Properties predicted by machine learning for possibly hypothetical materials (not first-principles results)

Fe2IrBr8 (space group Cm) / ML-r2SCAN+U / shear modulus of elasticity: 5.8 GPa
Sc3ZrRh4SbTe3 (space group P-43m) / ML-r²SCAN / shear modulus of elasticity: 58 GPa
WMoC (space group Amm2) / ML-GGA-PBEsol / shear modulus of elasticity: 174 GPa
Y2Sc3MnNb8Sn4 (space group I-42m) / ML-r²SCAN / shear modulus of elasticity: 36.5 GPa
CoHfVO6 (space group P42nm) / ML-r2SCAN+U / shear modulus of elasticity: 103 GPa
SrCa2GeS4 (space group P31) / ML-r²SCAN / shear modulus of elasticity: 29.2 GPa
RaPb2As2 (space group R-3m) / ML-r2SCAN+rVV10 / shear modulus of elasticity: 24.1 GPa
Sc3Mn7B2 (space group R-3m) / ML-r²SCAN / shear modulus of elasticity: 79 GPa